Compound & Space group & Method & Result \\
\hline
NaCrGe2O6 & C2/c & ML-r2SCAN+U & hole effective mass 7.8 m0 \\
ZnGa4As4S & P-1 & ML-r2SCAN & estimated band gap Eg 1.07 eV \\